Machine-learning estimates, not calculations

{"formula": "tetragonal CrO2 (110) grown on orthorhombic YSi (111)", "xc": "ML-r2SCAN+rVV10", "ideal work of separation (W_sep) [J/m^2]": 2.98}
{"formula": "bcc V (110) grown on layered LiNbO2 (0001)", "xc": "ML-r2SCAN+rVV10", "remark": "this method failed a lab check: work of separation", "ideal work of separation (W_sep) [J/m^2]": 0.85}
{"formula": "β′-NbRu (101) grown on cubic HfRu (100)", "xc": "ML-r2SCAN+rVV10", "ideal work of separation (W_sep) [J/m^2]": 5.02}
{"formula": "Fd-3m Bi2Ir2O7(100) on Pnma HfSi(210)", "xc": "ML-r2SCAN+rVV10", "ideal work of separation (W_sep) [J/m^2]": 2.96}
{"formula": "cubic LuRh2 (111) grown on cubic Cu3Au (111)", "xc": "ML-r2SCAN+rVV10", "ideal work of separation (W_sep) [J/m^2]": 3.57}
{"formula": "Pm-3m Ba3SnO(110) on Cmcm CaAg(001)", "xc": "ML-r2SCAN+rVV10", "ideal work of separation (W_sep) [J/m^2]": 0.82}
{"formula": "tetragonal MoSi2 (001) grown on L10 NbIr (110)", "xc": "ML-r2SCAN+rVV10", "ideal work of separation (W_sep) [J/m^2]": 4.55}
{"formula": "Al (001) deposited on BaWO4 (001)", "xc": "ML-r2SCAN+rVV10", "remark": "this method failed a lab check: a work of adhesion's change between two substrates", "separation work [J/m^2]": 0.64}
{"formula": "Fm-3m Cu(110) on Pm-3m YAg(100)", "xc": "ML-r2SCAN+rVV10", "ideal work of separation (W_sep) [J/m^2]": 3.49}
{"formula": "hcp Lu (10-10) grown on WC-type ZrTe (10-10)", "xc": "ML-r2SCAN+rVV10", "ideal work of separation (W_sep) [J/m^2]": 1.96}
{"formula": "α-MoB (001) grown on body-centered tetragonal In (110)", "xc": "ML-r2SCAN+rVV10", "ideal work of separation (W_sep) [J/m^2]": 1.89}
{"formula": "tetragonal Nb3Si2 (100) grown on fcc Pd (100)", "xc": "ML-r2SCAN+rVV10", "ideal work of separation (W_sep) [J/m^2]": 4.78}
{"formula": "ferroelectric orthorhombic ZrO2 (100) grown on cubic BeS (100)", "xc": "ML-r2SCAN+rVV10", "ideal work of separation (W_sep) [J/m^2]": 2.09}
{"formula": "I4/mmm MoSi2(110) on P42/mnm TaO2(101)", "xc": "ML-r2SCAN+rVV10", "ideal work of separation (W_sep) [J/m^2]": 2.16}
{"formula": "α-W (110) grown on cubic YSe (100)", "xc": "ML-r2SCAN+rVV10", "ideal work of separation (W_sep) [J/m^2]": 1.93}
{"formula": "P-6m2 ZrTe(11-20) on Fm-3m LiF(100)", "xc": "ML-r2SCAN+rVV10", "remark": "this method failed a lab check: work of separation", "ideal work of separation (W_sep) [J/m^2]": 0.23}
{"formula": "tetragonal TiH2 (101) grown on tetragonal ZnF2 (100)", "xc": "ML-r2SCAN+rVV10", "remark": "this method failed a lab check: work of separation", "ideal work of separation (W_sep) [J/m^2]": 1.17}
{"formula": "fcc Cu (110) grown on hexagonal ZrB2 (11-20)", "xc": "ML-r2SCAN+rVV10", "ideal work of separation (W_sep) [J/m^2]": 3.8}
{"formula": "face-centered cubic Ni (110) grown on A15 Nb3Te (111)", "xc": "ML-r2SCAN+rVV10", "ideal work of separation (W_sep) [J/m^2]": 4.17}
{"formula": "Rh (111) deposited on rutile-structured GeO2 (101)", "xc": "ML-r2SCAN+rVV10", "remark": "this method failed a lab check: a work of adhesion's change between two substrates", "separation work [J/m^2]": 1.68}
{"formula": "cubic RbAu (110) grown on orthorhombic LaInO3 (110)", "xc": "ML-r2SCAN+rVV10", "ideal work of separation (W_sep) [J/m^2]": 0.91}
{"formula": "L12 Ni3Si (111) grown on trigonal Li2CeP2 (0001)", "xc": "ML-r2SCAN+rVV10", "remark": "this method failed a lab check: work of separation", "ideal work of separation (W_sep) [J/m^2]": 1.45}
{"formula": "tetragonal Ba2SnO4 (001) grown on thortveitite-type In2Si2O7 (110)", "xc": "ML-r2SCAN+rVV10", "ideal work of separation (W_sep) [J/m^2]": 0.76}
{"formula": "TaN (10-10) [P-6m2] grown on cubic LiZn (110)", "xc": "ML-r2SCAN+rVV10", "ideal work of separation (W_sep) [J/m^2]": 1.9}